- RbZnF₃ [Pm3̄m], at 300 K: ML-r²SCAN phonon thermal conductivity for a grain size of 100 nm 3.02 W/mK
- Rb₂Li₁₄Pb₃O₁₄ [Immm], at 300 K: ML-r²SCAN phonon thermal conductivity for a grain size of 100 nm 1.78 W/mK
- CsH [Fm-3m], at 300 K: ML-r²SCAN phonon thermal conductivity for a grain size of 100 nm 2.00 W/mK
- LaScO₃ [Pnma], at 300 K: ML-r²SCAN phonon thermal conductivity for a grain size of 100 nm 3.10 W/mK
- In₂O₂(CeN₂) [P3̄m1], at 300 K: ML-r²SCAN phonon thermal conductivity for a grain size of 100 nm 7.0 W/mK
- SrNiOsO₆ [P312], at 300 K: ML-r2SCAN+U phonon thermal conductivity for a grain size of 100 nm 3.17 W/mK
- YOI [P4/nmm], at 300 K: ML-r2SCAN+rVV10 phonon thermal conductivity for a grain size of 100 nm 4.5 W/mK
- Hf₂ZrSe₂S₄ [P1], at 300 K: ML-r2SCAN+rVV10 phonon thermal conductivity for a grain size of 100 nm 3.99 W/mK
- Ca₄Th₂ZnTe₉ [R3m], at 300 K: ML-r²SCAN phonon thermal conductivity for a grain size of 100 nm 0.85 W/mK
- Bi₁₂AsO₂₀ [I23], at 300 K: ML-r2SCAN+U phonon thermal conductivity for a grain size of 100 nm 0.83 W/mK
- HgZnTe₂ [Pmn2₁], at 300 K: ML-r²SCAN phonon thermal conductivity for a grain size of 100 nm 0.73 W/mK
- Sr2Mg2Zn3SnS9 [Cmc21], at 300 K: ML-r²SCAN phonon thermal conductivity for a grain size of 100 nm 1.09 W/mK
- Y2SF4 [R-3m], at 300 K: ML-r²SCAN phonon thermal conductivity for a grain size of 100 nm 2.89 W/mK
- MgMn₂V₂Po₄O₄ [I4₁/acd], at 300 K: ML-r2SCAN+U phonon thermal conductivity for a grain size of 100 nm 1.53 W/mK
- Pa6Ta2V3In4PO24 [R3], at 300 K: ML-r2SCAN+U phonon thermal conductivity for a grain size of 100 nm 1.30 W/mK
- Lu₃Sc₆AlGa₂O₁₈ [Cc], at 300 K: ML-r²SCAN phonon thermal conductivity for a grain size of 100 nm 3.34 W/mK